Estimated by a model fitted to DFT

Formula; Method; Work of interfacial separation [J m-2]
film of gold(100) on Pt₂B(0001); ML-estimated r²SCAN+rVV10; 3.12